Estimated by a model fitted to DFT

surrogate r²SCAN+rVV10 predicts that P6₃/mmc Co(101̄0) on a P3₂21 SiO₂(101̄0) substrate (remark: this method failed a lab check: work of separation) has a work of separation W_sep of 2.59 J/m².
surrogate r²SCAN+rVV10 gives Fd3̄m SrPd₂(100) on a Pm3̄m SrTl(100) substrate a work of separation W_sep of 2.13 J/m².
surrogate r²SCAN+rVV10 predicts that I4₁md NbP(001) on a P6₃/m Nb₃S₄(101̄0) substrate has a work of separation W_sep of 3 J/m².
surrogate r²SCAN+rVV10 predicts that Pm3̄m KNiF₃(100) on a Pnnm CaCl₂(010) substrate has a work of separation W_sep of 0.65 J/m².
surrogate r²SCAN+rVV10 predicts that P6̄m2 WC(112̄0) on a Fm3̄m Al(111) substrate has a work of separation W_sep of 4.03 J/m².
surrogate r²SCAN+rVV10 gives C2/c Cu₆Sn₅(001) on a R3̄m SrCeN₂(101̄4) substrate (remark: this method failed a lab check: work of separation) a work of separation W_sep of 1.51 J/m².
surrogate r²SCAN+rVV10 gives Fd3̄m LaNi₂(100) on a P6₃/mmc Ti₃AlC₂(0001) substrate a work of separation W_sep of 3.49 J/m².
surrogate r²SCAN+rVV10 predicts that P63/mmc CaIn2P2(0001) on F-43m CdS(111)A has a work of separation W_sep of 1.06 J/m².
surrogate r²SCAN+rVV10 gives P6₃/mmc Ti₃SiC₂(0001) on a P6̄m2 InSe(0001) substrate (remark: this method failed a lab check: work of separation) a work of separation W_sep of 2.43 J/m².
surrogate r²SCAN+rVV10 gives Pnma MoO₃(100) on a Pmmm KAuO₂(010) substrate a work of separation W_sep of 0.35 J/m².
surrogate r²SCAN+rVV10 gives Fm3̄m LaH₂(111) on a P6₃/mmc Ti₃SiC₂(0001) substrate a work of separation W_sep of 2.61 J/m².
surrogate r²SCAN+rVV10 predicts that P4/mmm TaRu(101) on an I4₁/amd CaCrO₄(100) substrate (remark: this method failed a lab check: work of separation) has a work of separation W_sep of 2.7 J/m².